Task: estimate the ML-r²SCAN+rVV10 result for Ge2SbPH10 [I222].
Answer: Poisson ratio 0.27

Q: What does ML-DFT (r2SCAN) give for CaNaAlF6 [P-31c]?
A: The Poisson ratio is 0.29.